Approximate values from a learned model for possibly hypothetical materials.

When TiTaS₄ in bilayer form is calculated with ML-r2SCAN+rVV10 (remark: this method failed a lab check), the reversible work of separation per unit interface area is 0.339 J m-2.

When Na₂Pd(OH)₆ in bilayer form is calculated with ML-r2SCAN+rVV10 (remark: this method failed a lab check), the reversible work of separation per unit interface area is 0.602 J m-2.

When TcTe₂ in bilayer form is calculated with ML-r2SCAN+rVV10 (remark: this method failed a lab check), the reversible work of separation per unit interface area is 0.329 J m-2.

When Sr₃Fe₂O₅Cl₂ in bilayer form is calculated with ML-r2SCAN+rVV10 (remark: this method failed a lab check), the reversible work of separation per unit interface area is 0.346 J m-2.

We ran ML-r2SCAN+rVV10 on Ge(OH)₂ in bilayer form (remark: this method failed a lab check) and found that its reversible work of separation per unit interface area is 0.476 J m-2.

When bilayer OFeTe3 is calculated with ML-r2SCAN+rVV10 (remark: this method failed a lab check), the reversible work of separation per unit interface area is 0.353 J m-2.

We ran ML-r2SCAN+rVV10 on Co₂Ga₂Se₅ in bilayer form (remark: this method failed a lab check) and found that its reversible work of separation per unit interface area is 0.295 J m-2.

When ZnAl₂S₄ in bilayer form is calculated with ML-r2SCAN+rVV10 (remark: this method failed a lab check), the reversible work of separation per unit interface area is 0.449 J m-2.

We ran ML-r2SCAN+rVV10 on SnBi₂Te₄ in bilayer form (remark: this method failed a lab check) and found that its reversible work of separation per unit interface area is 0.310 J m-2.

We ran ML-r2SCAN+rVV10 on CdPb₂S₂Cl₂ in bilayer form (remark: this method failed a lab check) and found that its reversible work of separation per unit interface area is 0.375 J m-2.

We ran ML-r2SCAN+rVV10 on CdI₂O₆ in bilayer form (remark: this method failed a lab check) and found that its reversible work of separation per unit interface area is 0.789 J m-2.

We ran ML-r2SCAN+rVV10 on PtTiTe₄ in bilayer form (remark: this method failed a lab check) and found that its reversible work of separation per unit interface area is 0.375 J m-2.

We ran ML-r2SCAN+rVV10 on 2L-HgCl₂ (SG 164) (remark: this method failed a lab check) and found that its reversible work of separation per unit interface area is 0.275 J m-2.

When SO₂ in bilayer form is calculated with ML-r2SCAN+rVV10 (remark: this method failed a lab check), the reversible work of separation per unit interface area is 0.193 J m-2.

We ran ML-r2SCAN+rVV10 on V₂Te in bilayer form (remark: this method failed a lab check) and found that its reversible work of separation per unit interface area is 0.424 J m-2.

When GeTe in bilayer form is calculated with ML-r2SCAN+rVV10 (remark: this method failed a lab check), the reversible work of separation per unit interface area is 0.343 J m-2.

When MnAs₂Te₄ in bilayer form is calculated with ML-r2SCAN+rVV10 (remark: this method failed a lab check), the reversible work of separation per unit interface area is 0.332 J m-2.

When SnNO₃F in bilayer form is calculated with ML-r2SCAN+rVV10 (remark: this method failed a lab check), the reversible work of separation per unit interface area is 0.390 J m-2.

We ran ML-r2SCAN+rVV10 on Nb₃SeBr₇ in bilayer form (remark: this method failed a lab check) and found that its reversible work of separation per unit interface area is 0.249 J m-2.

When CoPS in bilayer form is calculated with ML-r2SCAN+rVV10 (remark: this method failed a lab check), the reversible work of separation per unit interface area is 0.507 J m-2.

We ran ML-r2SCAN+rVV10 on ZrTiTe₄ in bilayer form (remark: this method failed a lab check) and found that its reversible work of separation per unit interface area is 0.343 J m-2.

We ran ML-r2SCAN+rVV10 on bilayer TcCl3 (remark: this method failed a lab check) and found that its reversible work of separation per unit interface area is 0.226 J m-2.

When MgAsSe₃ in bilayer form is calculated with ML-r2SCAN+rVV10 (remark: this method failed a lab check), the reversible work of separation per unit interface area is 0.242 J m-2.